These calculated values have been blurred a little, so none is exact.

What does approximate HSE06 give for the binding energy (positive if they attract) (between neutral defects) of Ti on Zr's site next to a vacancy of O in monoclinic ZrO2 (P21/c)? about 0.65 eV.
Applied to a Hg0.125Zn0.875Se/Hg0.4375Zn0.5625S0.9375Se0.0625 heterostructure, strained to GaAs (001), approximate HSE06+SOC gives the hole barrier from the first layer into the second as 0.4 eV.
For Ccce AuSn4(001)/P-3m1 TiS2(0001) (remark: this method failed a lab check: a barrier's change between two metals on one substrate), the hole barrier expected from approximate r2SCAN+rVV10 with HSE06 band edges is 0.50 eV.
If approximate HSE06 is used for silicon-site arsenic paired with a germanium vacancy (AsSi–VGe) in zincblende Si0.5Ge0.5 (No. 216, long-range-ordered alloy) (remark: As_Si–v_Ge(0) can rearrange into a lower defect; v_Ge(0) can rearrange into a lower defect), the resulting binding energy (positive if they attract) (between neutral defects) is 1.9 eV.
Note on Sb incorporated on As or P sites at the In0.5Ga0.5P/GaAs(001) heterojunction interface (sheet concentration of 0.78×10¹⁴ atoms/cm²): segregation energy (from the interior of GaAs) with approximate r2SCAN is about 0.01 eV.
Our approximate r2SCAN+rVV10 with HSE06 band edges estimate of the electron barrier for Zn(0001) on Nb2O5(100) (B-type pentoxide type) is 0.6 eV.
This section concerns As on B's site next to Be on B's site in cubic BAs (F-43m), whose binding energy (positive if they attract) (between neutral defects) in approximate HSE06 is 1.77 eV.
Note that the approximate r2SCAN+rVV10 with HSE06 band edges conduction offset (film less substrate) for Fm-3m BaTe(100) on P21/m HfSe3(001) is 2.6 eV.
In the case of the indium–vacancy pair moving on the niobium sublattice in cubic Nb (No. 229, bcc), the vacancy formation energy from approximate r2SCAN is about 2.56 eV.
Based on approximate r2SCAN+rVV10 with HSE06 band edges, the hole barrier for Cmcm TiSi2(021) on Pnma MoO3(100) (remark: this method failed a lab check: a barrier's change between two metals on one substrate) is estimated at 3.03 eV.
As for the crystalline Mo3WC4–HfSiO4 interface, interfacial oxygen 4.5 nm⁻² (remark: a learned potential made the glass), the unrelaxed work of separation with approximate r2SCAN comes out at about 1.96 J/m².
For Pnma YAlO3(100) on Pca21 HfO2(110), the work of separation at the approximate r2SCAN+rVV10 level of theory is about 2.43 J/m².
If you need the top of the highest hop in which the guest moves for the niobium–vacancy pair moving on the nickel sublattice in orthorhombic NiSi (No. 62, orthorhombic), approximate r2SCAN gives about 1.04 eV.
Question: For the indium–vacancy pair moving on the hafnium sublattice in monoclinic HfO2 (No. 14, monoclinic, 5- charge state) (remark: The guest and the vacancy have formal charges of one sign, so they may repel, and be kept together only by the definition), what is the migration barrier (along [0 0 1]) in approximate r2SCAN? Answer: 3.04 eV.
Our approximate HSE06+SOC estimate of the segregation energy from the bulk for substitutional S on Ge site 7 (3 Ti, 2 Ge and 1 Si neighbors) in plane 1 of the amorphous Ti0.50(Si,Ge)0.50/Si0.5Ge0.5 contact (wide sample 3) is -2.2 eV.
In the case of the largely disordered Mg–ZrO2 interface, interfacial oxygen 4.5 nm⁻² (remark: a learned potential made the glass), the unrelaxed work of separation from approximate r2SCAN is about 3.72 J/m².
